Machine-learning estimates, not calculations

[ML-predicted r2SCAN+rVV10] KErTe2(10-14) (R-3m) covered by LaS(100) (Fm-3m) (remark: this method failed a lab check: work of separation): work of separation = 0.78 J/m²
[ML-predicted r2SCAN+rVV10] OsO2(110)/Al(001) interface (remark: this method has passed no lab check, and failed one on pairs that react): work of separation = 3.09 J/m²
[ML-predicted r2SCAN+rVV10] ThTe(111) (Pm-3m) covered by SrAg5(0001) (P6/mmm): work of separation = 2.22 J/m²
[ML-predicted r2SCAN+rVV10] Zr2InN(10-10) (P6_3/mmc) covered by Nb(110) (Im-3m): work of separation = 2.01 J/m²
[ML-predicted r2SCAN+rVV10] MgPdF6(01-12) (R-3) covered by Ta(110) (Im-3m) (remark: this method failed a lab check: work of separation): work of separation = 5.79 J/m²
[ML-predicted r2SCAN+rVV10] K2S(110) (Fm-3m) covered by GdAlO3(100) (Pnma): work of separation = 0.97 J/m²
[ML-predicted r2SCAN+rVV10] Cu2ZnGeS4(110) (I-42m) covered by Sr2GeSe4(010) (Ama2): work of separation = 0.96 J/m²
[ML-predicted r2SCAN+rVV10] YB2(11-20) (P6/mmm) covered by Ir2Si(001) (Pnma): work of separation = 4.1 J/m²
[ML-predicted r2SCAN+rVV10] CuAl2(110) (I4/mcm) covered by LiPd(10-10) (P-6m2): work of separation = 3.48 J/m²
[ML-predicted r2SCAN+rVV10] CaWO4(001)/Ce(001) interface (remark: this method failed a lab check: a work of adhesion's change between two substrates): work of separation = 1.43 J/m²
[ML-predicted r2SCAN+rVV10] Li2CeP2(0001) (P-3m1) covered by V2O5(001) (P2_1/m): work of separation = 0.85 J/m²
[ML-predicted r2SCAN+rVV10] FeB(210) (Pnma) covered by NiSb2(110) (Pnnm): work of separation = 2.47 J/m²